# Estimates from a network trained on simulations for possibly hypothetical materials (not first-principles results)

crystal; symmetry; method; result
PtS2(0001)/t-ZrO2(101) heterojunction; -; ML-r²SCAN+rVV10 with HSE06 band edges; VBM of PtS2 relative to ZrO2 2.1 eV
Rb3GeRuO5; I-43m; ML-r²SCAN+U; m_h* 24 m_e
tetragonal TiMnRuSi; #83; ML-r²SCAN; predicted bandgap energy 0.0 eV
Ag2SeO4(001)/AlGaN2(010) [wurtzite (10-10)] heterojunction; -; ML-r²SCAN+rVV10 with HSE06 band edges; VBM of Ag2SeO4 relative to AlGaN2 -0.1 eV